Estimates, from a fitted model

# ML-estimated fundamental gap [electronvolts]; ML-estimated melting point [K]
Cd0.99Hg0.01Te, 1.40 1306
Mn0.02Fe1.98O3 (manganese iron oxide), 2.14 1759
Dy3.9Y0.1TiSe4O4, 0.26 1865
BLaSe3, 2.12 1344
Tm2ZnO4 (thulium zinc oxide), 4.68 2159
Ba0.96Sr0.04Se, 3.49 2050
Ge3Li8S13Zn3, 3.22 1189
Ba5In4Te4Se7 (space group Imm2), 1.84 1233
HfMg3O12Sr2Ta2, 4.63 2140
KEr2Ag3Te5 (potassium erbium silver telluride), 1.26 1225
Ce3Ti2CoO10 (cerium titanium cobalt oxide), 1.93 1977
AgS10TeTi2, 1.28 874
NaS3Si, 3.39 811
Cs2AgBiCl5.16I0.84, 2.58 796
Ca5Ta4O15 (calcium tantalum oxide), 4.47 2102
In0.14TePb0.86, 0.34 1083